Estimated by a model fitted to DFT

B4 ZnO, complex formed by a substitutional Cd impurity at the Zn site and interstitial N (Cd(Zn)–N(i)); estimated HSE06; binding energy (positive if they attract) (Cd_Zn(0) + N_i(0) → Cd_Zn–N_i(0)): 0.19 eV
α-Al2O3, complex formed by a substitutional P impurity at the O site and a missing Al atom (P(O)–v(Al)); ML-predicted HSE06; binding energy (positive if they attract) (P_O(+2) + v_Al(-3) → P_O–v_Al(-1)): 4.06 eV